Approximate values from a learned model for known or invented materials (not first-principles results)

AlIr<sub>2</sub>Y<sub>2</sub> (Immm) | ML-r2SCAN meta-GGA | interband ε2 (1 eV): 31.0